Rough figures, taken from calculations and perturbed at random

Task: estimate the approximate HSE06 result for the N_O substitutional defect as a nearest neighbour of a single P atom replacing Si in α-quartz SiO2 (space group P3221) (remark: the host may rearrange around N_O–P_Si(-2)).
Answer: fixed-charge binding energy for N_O(-1) + P_Si(-1) → N_O–P_Si(-2) -0.09 eV